According to ML-DFT (r2SCAN), monoclinic SnIF [P21] has a formation energy of -1.4 eV per atom.
According to ML-r²SCAN+rVV10 with HSE06 band edges, c-BN(110) with an Ir2P(110) overlayer (remark: this method failed a lab check) has an n-SBH of 3.3 eV.
According to ML-DFT (r2SCAN), AuRh5Te8 [F-43m] has a formation energy of -0.3 eV per atom.
According to an ML model of a dielectric-dependent hybrid+SOC, β-AlIn0.25Ga0.75O3/β-Al1.25In0.5Ga0.25O3 on β-AlGaO3(001) (remark: this method failed a lab check) has a VBM of β-AlIn0.25Ga0.75O3 relative to β-Al1.25In0.5Ga0.25O3 of -0.1 eV.
At the ML-HSE06+SOC level, the InGaP (56.25% In)–AlAsP (25% P) heterointerface on a (001) InP substrate (remark: this method failed a lab check) shows a CBM of AlAs0.75P0.25 relative to In0.5625Ga0.4375P of 0.0 eV.
According to ML-HSE06+SOC, the Hg0.625Zn0.375S0.8125Te0.1875–AlAsP (68.75% P) heterointerface on a (110) Ge substrate (remark: this method failed a lab check) has a CBM of AlAs0.3125P0.6875 relative to Hg0.625Zn0.375S0.8125Te0.1875 of 0.9 eV.
At the ML-hybrid DFT (HSE06) level, Al substituting for Si in monoclinic Na2MgSi5O12 [P2/c] (remark: further charges may be stable) shows a (0/-1) acceptor level above the valence band of 1.0 eV.
According to ML-DFT (r2SCAN), orthorhombic Ti10O13Cl3 [P21212] has a formation energy of -3.0 eV per atom.
At the ML-r²SCAN+rVV10 level, the Ti3Ge(110)/LaS(100) interface (remark: this method failed a lab check) shows a W_sep of 1.7 J m⁻².
At the ML-r²SCAN+rVV10 level, Ag(111) on B-ended ReB2(0001) (rhenium diboride structure) (remark: this method failed a lab check) shows a W_sep of 1.6 J m⁻².
According to an ML model of the study of a defect (r²SCAN+rVV10, against HSE06's band edges), H in an interstitial position in orthorhombic PbCl2 [Pnma] (remark: further charges may be stable) has a mid-gap defect formation energy in the most favourable chemical-potential limit of 1.5 eV.
According to ML-HSE06+SOC, the InAsP (43.75% P)–MgSe heterointerface on a (001) GaSb substrate (remark: this method failed a lab check) has a CBM of MgSe relative to InAs0.5625P0.4375 of 1.2 eV.